Surrogate-model predictions for known or invented materials:

compound & theory & remark & formation energy [eV atom⁻¹] \\
\hline
SiAsSbSeS glass (atomic ratio Si:As:Sb:Se:S = 16:6:22:17:39) & ML-r2SCAN+D3 & a learned potential made the glass & -0.35 \\
amorphous Si80Al16Ti4 oxynitride with 20% N & ML-r2SCAN meta-GGA & a learned potential made the glass & -2.50 \\
GeSiTe glass (atomic ratio Ge:Si:Te = 12:13:75) & ML-r2SCAN+D3 & a learned potential made the glass & 0.06 \\
GeAsTeSe glass (atomic ratio Ge:As:Te:Se = 20:37:18:25) & ML-r2SCAN+D3 & a learned potential made the glass & 0.02 \\
Al–Mg–Si–O glass (29.8 at.% Al, 9.1 at.% Mg, 2.5 at.% Si and 58.7 at.% O) & ML-r2SCAN meta-GGA & a learned potential made the glass & -3.06 \\
amorphous Si77Ta23 oxynitride with 35% N & ML-r2SCAN meta-GGA & a learned potential made the glass & -2.15 \\
Al–Si–Ti–O glass (14.7 at.% Al, 11.4 at.% Si, 9.7 at.% Ti and 64.2 at.% O) & ML-r2SCAN meta-GGA & a learned potential made the glass & -3.03 \\
Si–Ta–O–N glass (19.5 at.% Si, 12.5 at.% Ta, 63.2 at.% O and 4.8 at.% N) & ML-r2SCAN meta-GGA & a learned potential made the glass & -2.76 \\
GeSbTeSe glass (atomic ratio Ge:Sb:Te:Se = 39:20:14:27) & ML-r2SCAN+D3 & a learned potential made the glass & -0.02 \\
amorphous Ge14Sn22As8Se37S19 & ML-r2SCAN+D3 & a learned potential made the glass & -0.24 \\
Si–Hf–Ti–O–N glass (17.1 at.% Si, 9.4 at.% Hf, 8.4 at.% Ti, 55.3 at.% O and 9.8 at.% N) & ML-r2SCAN meta-GGA & a learned potential made the glass & -2.72 \\
GeSiAsTe glass (atomic ratio Ge:Si:As:Te = 18:20:6:56) & ML-r2SCAN+D3 & a learned potential made the glass & 0.06 \\